Values estimated by a neural network for materials that may not exist (not calculations)

compound; symmetry; system; functional; remark; result
PtSbSe; P2₁3; -; ML-DFT (r2SCAN); -; room-temperature resistivity 51 micro-ohm cm
NiCuV₂O₇; Fd-3m; -; ML-r2SCAN+U; -; bulk modulus B 164 GPa
PtGeSe(010) on a SrNb₂O₆(010) substrate; -; -; ML-r2SCAN+rVV10 with HSE06 band edges; -; valence band discontinuity ΔEv (positive if higher in PtGeSe) 2.2 eV
Ag₃Ga₄Ba₂B₃O₁₄; P2₁/c; -; ML-DFT (r2SCAN); -; effective mass of holes 12 m_0
CdSe/Hg₀.₄₃₇₅Cd₀.₅₆₂₅Se heterostructure, (001) orientation, at the in-plane lattice constant of GaSb; -; -; ML-HSE06+SOC; this method failed a lab check; valence band discontinuity ΔEv (positive if higher in CdSe) -0.2 eV
Ba(110) coating on YF₃(010); -; -; ML-r2SCAN+rVV10 with HSE06 band edges; -; electron barrier height 2.0 eV
Sm₈Ba₄SiGe₃O₂₀; P4/mbm; samarium vacancy, growth conditions most conducive to defect formation; ML-r2SCAN with HSE06 band edges; further charges may be stable; defect formation energy with EF halfway between the VBM and CBM 0.1 eV
Bi₃Nb₂Mg₄Sr₄Ba₂; I-4c2; -; ML-DFT (r2SCAN); -; bulk modulus B 31 GPa
Ba₁₂TiO₂₀; P-4; -; ML-DFT (r2SCAN); -; predicted Eg 2.4 eV
Ga₄AgPdY₂; Amm2; -; ML-DFT (r2SCAN); -; ΔEf -0.7 eV atom⁻¹
InGaP₂(001) contacted by Pd₂Si; -; -; ML-DFT (r2SCAN); -; interface energy 0.9 J m-2
Ba₀.₅Pb₀.₅TiO₃/LaAl₀.₂₅In₀.₇₅O₃ heterostructure, (001) orientation, at the in-plane lattice constant of Sr₀.₅Pb₀.₅Zr₀.₂₅Sn₀.₇₅O₃; -; -; an ML model of a dielectric-dependent hybrid+SOC; this method failed a lab check; valence band discontinuity ΔEv (positive if higher in Ba₀.₅Pb₀.₅TiO₃) 0.6 eV